According to ML-r2SCAN with HSE06 band edges, Np on K's site in K2MgNp2Se6 (space group P2/m) (remark: further charges may be stable) has a (+1/0) thermodynamic transition level above the valence band edge of 1.8 eV.
At the ML-HSE06 level, N on S's site in SrS (space group Fm-3m) (remark: further charges may be stable) shows a (+1/0) thermodynamic transition level above the valence band edge of 0.8 eV.
At the ML-DD-RSH-CAM level, a native Li interstitial (Liᵢ) in Li₂MgGe (space group P-43m) (remark: further charges may be stable) shows a (+1/0) thermodynamic transition level above the valence band edge of 0.4 eV.
According to ML-r2SCAN+rVV10 with HSE06 band edges, O at the Se position (O_{Se}) in SrCa₂Se₃ (space group P-3m1) (remark: further charges may be stable) has a (+1/0) thermodynamic transition level above the valence band edge of 0.0 eV.
According to ML-r2SCAN with HSE06 band edges, N vacancy in Si3N4 (space group Fd-3m) (remark: further charges may be stable) has a (+1/0) thermodynamic transition level above the valence band edge of 4.0 eV.
At the ML-HSE06 level, S on P's site in Cu4SnP10 (space group R3m) (remark: further charges may be stable) shows a (+1/0) thermodynamic transition level above the valence band edge of 1.0 eV.
According to ML-r2SCAN with HSE06 band edges, O on As's site in As2Se3 (space group Pnma) (remark: further charges may be stable) has a (+1/0) thermodynamic transition level above the valence band edge of 0.4 eV.
According to ML-r2SCAN+rVV10 with HSE06 band edges, In at the Cd position (In_{Cd}) in Cd₄Te₃S (space group Pmn2₁) (remark: further charges may be stable) has a (+1/0) thermodynamic transition level above the valence band edge of 1.6 eV.